Surrogate-model predictions

{"formula": "ceria (CeO2)", "sg": "Fm-3m", "case": "vacancy of Ce next to interstitial Fe", "xc": "ML-predicted HSE06", "binding energy (positive if they attract) (v_Ce(-1) + Fe_i(+3) → v_Ce–Fe_i(+2)) [eV]": 3.22}
{"formula": "SiGe", "sg": "F-43m", "case": "migration of the vanadium interstitial, ordered zinc-blende, net charge 0", "xc": "ML-estimated r2SCAN", "migration barrier [eV]": 1.44}
{"formula": "beryllium monoxide", "sg": "P63mc", "case": "migration of the tantalum interstitial, wurtzite, net charge 0", "xc": "estimated HSE06", "migration barrier [eV]": 1.86}
{"formula": "hafnium(IV) oxide", "sg": "Pca21", "case": "migration of the cobalt interstitial, polar orthorhombic, doubly positive", "xc": "estimated r2SCAN", "migration barrier [eV]": 2.71}
{"formula": "hafnium zirconate", "sg": "Pc", "case": "zirconium-site aluminum adjacent to a vacancy on the oxygen sublattice, alloy with ordered site occupancy", "xc": "ML-predicted HSE06", "remark": "shallow levels aren't counted", "transition level above valence band (-1/-3) [eV]": 5.4}
{"formula": "carbon", "sg": "Fd-3m", "case": "vacancy-mediated arsenic diffusion on the carbon sublattice, diamond-cubic, net charge 0", "xc": "ML-predicted r2SCAN", "migration barrier [eV]": 8.02}
{"formula": "gallium monoarsenide", "case": "arsenic-site chlorine adjacent to arsenic-site phosphorus", "xc": "ML-HSE06", "binding energy (positive if they attract) (Cl_As(0) + P_As(0) → Cl_As–P_As(0)) [eV]": 0.19}
{"formula": "calcium difluoride", "sg": "Fm-3m", "case": "migration of the germanium interstitial, fluorite-type, doubly negative", "xc": "ML-predicted HSE06", "migration barrier [eV]": 1}
{"formula": "C-type scandium sesquioxide", "case": "scandium-site sodium adjacent to carbon in an interstitial position", "xc": "ML-estimated HSE06", "binding energy (positive if they attract) (Na_Sc(-2) + C_i(0) → Na_Sc–C_i(-2)) [eV]": 0.5}
{"formula": "monoclinic ZrO2", "sg": "P21/c", "case": "Cl on O's site next to Si on O's site", "xc": "surrogate HSE06", "remark": "shallow levels aren't counted", "transition level above valence band (+3/+1) [eV]": 2.77}
{"formula": "boron nitride", "sg": "P63/mmc", "case": "migration of the barium interstitial, hexagonal, doubly positive", "xc": "ML-r2SCAN", "migration barrier [eV]": 0.61}
{"formula": "zinc monosulfide", "sg": "F-43m", "case": "migration of the vanadium interstitial, zinc-blende, net charge 0", "xc": "ML-estimated r2SCAN", "migration barrier [eV]": 0.99}
{"formula": "indium monophosphide", "case": "indium-site gallium adjacent to nitrogen in an interstitial position", "xc": "ML-predicted HSE06", "binding energy (positive if they attract) (Ga_In(0) + N_i(-1) → Ga_In–N_i(-1)) [eV]": 0.26}
{"formula": "2H-WS2", "sg": "P63/mmc", "case": "interstitial C next to interstitial Li", "xc": "ML-estimated HSE06", "binding energy (positive if they attract) (C_i(0) + Li_i(+1) → C_i–Li_i(+1)) [eV]": 0.6}
{"formula": "LiTaO3", "sg": "R3c", "case": "Ba migration by the interstitial mechanism, rhombohedral, charge +2", "xc": "ML-estimated HSE06", "migration barrier [eV]": 2.05}
{"formula": "gallium monophosphide", "case": "vacancy-mediated nitrogen diffusion on the phosphorus sublattice, doubly negative", "xc": "surrogate HSE06", "migration barrier [eV]": 2.67}
{"formula": "cubic diindium trioxide", "case": "indium-site tungsten adjacent to cobalt in an interstitial position", "xc": "ML-predicted HSE06", "binding energy (positive if they attract) (W_In(+3) + Co_i(+2) → W_In–Co_i(+5)) [eV]": -2.02}
{"formula": "β-gallium sesquioxide", "sg": "C2/m", "case": "gallium-site hafnium adjacent to gallium-site sodium", "xc": "surrogate HSE06", "binding energy (positive if they attract) (Hf_Ga(+1) + Na_Ga(0) → Hf_Ga–Na_Ga(+1)) [eV]": 0.29}
{"formula": "tantalum(III) nitride", "sg": "P-6m2", "case": "vacancy-mediated phosphorus diffusion on the tantalum sublattice, WC-type", "xc": "estimated r2SCAN", "migration barrier [eV]": 3.9}
{"formula": "hexagonal lanthanum sesquioxide", "sg": "P-3m1", "case": "lanthanum-site molybdenum adjacent to carbon in an interstitial position", "xc": "ML-estimated HSE06", "remark": "shallow levels aren't counted", "transition level above valence band (+5/+3) [eV]": 2.58}
{"formula": "titanium(IV) oxide", "sg": "I41/amd", "case": "vacancy-mediated zinc diffusion on the titanium sublattice, anatase, net charge -6", "xc": "surrogate HSE06", "migration barrier [eV]": 2.1}
{"formula": "corundum (aluminum(III) oxide)", "case": "oxygen-site selenium adjacent to fluorine in an interstitial position", "xc": "ML-predicted HSE06", "binding energy (positive if they attract) (Fermi level at the conduction band's bottom) [eV]": 0.4}
{"formula": "elemental silicon", "case": "substitutional bismuth atom adjacent to vanadium in an interstitial position", "xc": "estimated HSE06", "binding energy (positive if they attract) (Fermi level at mid-gap) [eV]": -0.15}
{"formula": "red copper oxide", "sg": "Pn-3m", "case": "copper-site lanthanum adjacent to copper-site niobium", "xc": "estimated HSE06", "remark": "shallow levels aren't counted", "transition level above valence band (+1/0) [eV]": 1.59}
{"formula": "wurtzite GaN", "sg": "P63mc", "case": "Mo on Ga's site next to interstitial F", "xc": "surrogate HSE06", "binding energy (positive if they attract) (Mo_Ga(+1) + F_i(-1) → Mo_Ga–F_i(0)) [eV]": 0.94}
{"formula": "alpha-quartz silicon(IV) oxide", "case": "oxygen-site nitrogen adjacent to oxygen-site phosphorus", "xc": "ML-HSE06", "remark": "shallow levels aren't counted", "transition level above valence band (+3/+2) [eV]": 0.44}
{"formula": "AlN", "sg": "P63mc", "case": "Ta migration by the interstitial mechanism, wurtzite, charge 0", "xc": "estimated r2SCAN", "migration barrier [eV]": 1.62}
{"formula": "rutile tin(IV) oxide", "sg": "P42/mnm", "case": "tin-site gallium adjacent to lithium in an interstitial position", "xc": "ML-predicted HSE06", "binding energy (positive if they attract) (Ga_Sn(0) + Li_i(+1) → Ga_Sn–Li_i(+1)) [eV]": 0.34}
{"formula": "indium gallium zinc oxide", "sg": "P2/m", "case": "indium-site lithium adjacent to gallium-site silicon, alloy with ordered site occupancy", "xc": "ML-estimated HSE06", "binding energy (positive if they attract) (Li_In(-1) + Si_Ga(+1) → Li_In–Si_Ga(0)) [eV]": 0.51}
{"formula": "InGaAs2", "sg": "P-4m2", "case": "Pt migration by the interstitial mechanism, ordered zinc-blende, charge +1", "xc": "ML-r2SCAN", "migration barrier [eV]": 0.48}
{"formula": "2H-WSe2", "sg": "P63/mmc", "case": "Ni on W's site next to interstitial O", "xc": "ML-predicted HSE06", "binding energy (positive if they attract) (between neutral defects) [eV]": 0.34}
{"formula": "β-trisilicon tetranitride", "case": "silicon-site niobium adjacent to hydrogen in an interstitial position", "xc": "ML-predicted HSE06", "binding energy (positive if they attract) (between neutral defects) [eV]": 2.56}